Estimated by a model fitted to DFT

monoclinic HfO2, C_Hf-F_i pair
functional: ML-predicted HSE06
remark: shallow levels aren't counted
+2/+1 level, VBM-referenced: 0.37 eV

4H-SiC in P63mc, vanadium (V, which isn't a vacancy) on Si's site next to interstitial Ni
functional: ML-DFT-HSE06
pairing energy (vanadium_Si• + Ni_i• → (vanadium_Si-Ni_i)••, isolated defects minus complex): 0.15 eV

α-Al2O3, Na on Al's site next to Sn on Al's site
functional: ML-predicted HSE06
remark: shallow levels aren't counted
position of the -1/-3 level above the VBM: 6.63 eV

wurtzite GaN in P63mc, Co interstitial in the first coordination shell of a single Mn atom replacing Ga
functional: ML-predicted HSE06
charge-conserving binding energy for Mn_Ga(-1) + Co_i(+1) → Mn_Ga–Co_i(0): 0.98 eV